Estimates, from a fitted model

For each compound: ML-estimated refractive index; ML-estimated formation enthalpy [eV/atom]; ML-estimated band gap E_g [eV]; ML-estimated thermal conductivity [W/(m K)]; ML-estimated melting point [K]
Ba₂CCl₂O₃: 1.7 -2.66 5.92 1.68 1233
RbZnCl₃: 1.6 -1.84 6.17 0.72 596
BaPr₂PtO₅: 2.3 -2.90 2.81 1.97 2267
H₈SCl₆O₂: 1.6 -0.74 5.35 0.94 283
Ni₀.₈Mo₀.₂ZrO₃: 2.2 -2.73 2.56 3.24 2025
RbCoI₃: 2.0 -0.89 2.15 0.67 749
Mn₀.₉₈Fe₀.₀₀₂Co₀.₀₀₈Sn₀.₉₇Sc₀.₀₄B₂O₆: 1.8 -2.37 3.46 7.3 1552
Al₃AgBi₃ICl₁₈: 1.8 -1.26 2.75 0.461 505
Eu2Sm2Al2O9: 2.0 -3.62 3.45 4.38 2174
Mg₂.₈Fe₀.₂P₂O₈: 1.6 -2.91 4.52 3.99 1554
Sr3P3N7: 2.1 -1.17 4.28 4.46 1686
KSbOF4 [P21/c]: 1.4 -2.52 4.94 1.50 789
Zn₂NO₃Cl: 1.7 -1.00 3.76 1.48 801
ZrNi3P2O10: 1.9 -2.34 4.17 3.62 1795
Ba₃AlClO₄: 1.9 -3.18 5.14 1.41 1905
CaTiSi₂O₇: 1.8 -3.26 4.42 3.42 1722
Ca₃Mg₆Ga₈Si₃Se₂₇: 2.4 -1.10 2.86 0.78 1150
Fe1.05Mn0.007Cr0.003Ge0.96H6O6: 1.7 -1.30 3.12 2.25 742
RbSmV4O12: 2.0 -2.66 2.58 2.17 1304
FeH₂BaO₂F₃: 1.7 -2.40 2.93 2.33 868
CoMoCs₂TeO₇ [P1̄, #2]: 1.9 -1.79 2.65 0.98 1076
Eu₀.₂Sr₀.₈O: 1.9 -3.12 2.55 2.84 2289
BrClSr: 1.8 -2.71 6.66 1.10 1027
K₃TiF₆: 1.4 -3.33 2.91 1.38 1086
Zn₀.₉₇Fe₀.₀₃B₂S₄: 2.4 -0.72 3.13 6.7 1288
LiSI₃(H₂O)₂: 1.9 -0.79 3.13 0.85 465
Al2GeNi5O10: 2.0 -2.01 3.95 5.9 2076
Dy₂O₇Pd₂: 2.8 -2.15 1.48 4.89 1935
Li₁₀Co₄O₉: 1.8 -1.80 2.64 3.79 1344
Ca3MnBi2O7: 2.1 -2.32 2.32 1.56 1445
B₂Ce₃I₃O₆: 1.9 -2.92 3.20 2.26 1582
LiH₈N₃: 1.5 -0.33 5.30 2.73 480